None of the values below was calculated or measured; each is a machine-learned estimate of what the named method would yield. Some random noise has been added.

This section concerns the Rh(111)/MgO(110) (rock salt structure) boundary decorated with 4.8 atoms of Zr per square nanometre (remark: not checked against measurements), whose interfacial work of separation (both surfaces relaxed, impurity retained by the one that binds it more strongly) in surrogate r2SCAN is 2.4 J/m2.
Applied to substitutional Ga on the Si site at the interface that Si(111) forms with Au3Zn (remark: an idealized interface), surrogate r2SCAN gives the solute segregation energy (energy with the dopant at its preferred interface site less that with it in the semiconductor) as -0.51 eV.
Modelling HfW2 (relaxed from COD 1538989) on Ge(001) with the Ni_i defect at the interface (remark: an idealized interface) with surrogate r2SCAN, one finds that the segregation energy (final minus initial energy as the dopant leaves the semiconductor interior for the best interface site) is -1.43 eV.
Note on Cl at an interstitial site located at the Ge(001)/Nb (bcc) boundary (remark: an idealized interface): segregation energy (energy change on moving the dopant from inside the semiconductor to its most stable interface site) with surrogate r2SCAN is about -3.1 eV.
According to surrogate HSE06, the binding energy (cost of moving the two defects far apart, all species neutral) for the first-neighbour pair formed by an empty La lattice site and the Pd_i defect in rhombohedral LaAlO3 equals 6.5 eV.
